Rough figures, taken from calculations and perturbed at random

baddeleyite-type HfO2, Cu_i interstitial beside nitrogen substituting for oxygen; approximate HSE06 (remark: the host may rearrange around N_O–Cu_i(-2)); energy lowering upon pairing, N_O(-1) + Cu_i(-1) → N_O–Cu_i(-2): -0.29 eV